Surrogate-model predictions

crystal, functional, remark, work of separation [J m⁻²]
Ag (111) [Fm-3m] on an Y3TaO7 (100) [C2221] substrate, ML-predicted r²SCAN+rVV10, this method failed a lab check: work of separation, 0.66
P42/nmc ZrO2(100) on F-43m TiPtGe(110), ML-predicted r²SCAN+rVV10, -, 2.07